Learned estimates of DFT results

| compound | space group | case | method | polycrystalline lattice thermal conductivity (100 nm grain size) [W/(m K)] |
|---|---|---|---|---|
| Cl5 Dy3 S2 | Pnma | at a temperature of 300 K | ML-r²SCAN | 0.8 |
| ordered Sn$_{0.25}$Ge$_{0.5}$Si$_{0.25}$ | I$\bar{4}$2d | at a temperature of 300 K | ML-r²SCAN | 9 |
| Be2Hf7O16 | R-3 | at 300 K | ML-r²SCAN | 3.2 |
| Ca1 S4 Tl2 | Pnma | at a temperature of 300 K | ML-r²SCAN | 0.7 |
| Cd1 In1 N1 S1 | Pca2$_1$ | at a temperature of 300 K | ML-r²SCAN | 5 |
| Al2 Ca1 O4 | Pbcn | at a temperature of 300 K | ML-r²SCAN | 5 |
| Cu1 Fe1 N3 O12 Si1 | R3c | at a temperature of 300 K | ML-r²SCAN+U | 1.4 |
| CrPO3 | Pnma | at 300 K | ML-r²SCAN+U | 5 |
| Au2 Hf1 S2 | P$\bar{1}$ | at a temperature of 300 K | ML-r²SCAN+rVV10 | 1.4 |
| F6 Pd1 Ta1 | C2/m | at a temperature of 300 K | ML-r²SCAN | 1.5 |
| Ba7Ca(O2)8 | Immm | at 300 K | ML-r²SCAN | 1.2 |
| O9 P2 Te2 | Cc | at a temperature of 300 K | ML-r²SCAN | 1.8 |
| Ba3Sr3Te4Ge2 | Cc | at 300 K | ML-r²SCAN+rVV10 | 1.1 |
| As2 Cd1 O10 Ti2 | P2$_1$/c | at a temperature of 300 K | ML-r²SCAN+U | 2.2 |
| Al1 O8 Sc5 | F$\bar{4}$3m | at a temperature of 300 K | ML-r²SCAN | 7 |
| F12 In2 Mg1 Sr2 | I$\bar{4}$2m | at a temperature of 300 K | ML-r²SCAN | 1.3 |
| Mn1 O8 Ta2 Zn2 | C2/c | at a temperature of 300 K | ML-r²SCAN+U | 2.7 |
| LiBeZnSi4As7 | P-1 | at 300 K | ML-r²SCAN | 6 |
| Ba3 Mg2 O9 Ti1 | P2$_1$/m | at a temperature of 300 K | ML-r²SCAN+U | 2.4 |
| As1 Na1 Te1 | R$\bar{3}$ | at a temperature of 300 K | ML-r²SCAN | 0.6 |
| Cr3 Hg3 In2 O20 Sr2 | P$\bar{1}$ | at a temperature of 300 K | ML-r²SCAN | 0.8 |
| Ni2 Sb2 Sn1 Ti1 | I$\bar{4}$2d | at a temperature of 300 K | ML-r²SCAN | 5 |
| Cl4 Cs1 Pt3 W3 | P$\bar{3}$1c | at a temperature of 300 K | ML-r²SCAN+U+rVV10 | 1.0 |
| Mn1 Na1 O8 Se2 | C2/m | at a temperature of 300 K | ML-r²SCAN+U | 1.7 |
| Ge3 Ni10 O16 | R$\bar{3}$m | at a temperature of 300 K | ML-r²SCAN+U | 9 |
| Br2 Cu2 O5 S2 | P$\bar{4}$ | at a temperature of 300 K | ML-r²SCAN | 0.5 |
| Mn2 O5 Sr2 | Cmmm | at a temperature of 300 K | ML-r²SCAN+U | 4 |
| InMoO3 | C2/c | at 300 K | ML-r²SCAN+U | 3.6 |
| Ga2 Sr1 Te4 | Cccm | at a temperature of 300 K | ML-r²SCAN+rVV10 | 1.3 |
| Fe1 O3 Sc1 | C2/c | at a temperature of 300 K | ML-r²SCAN+U | 6 |
| As4 Be2 Ge1 Si1 | I$\bar{4}$ | at a temperature of 300 K | ML-r²SCAN | 17 |
| Cd3 Mo2 N7 Y1 | R3 | at a temperature of 300 K | ML-r²SCAN | 3.0 |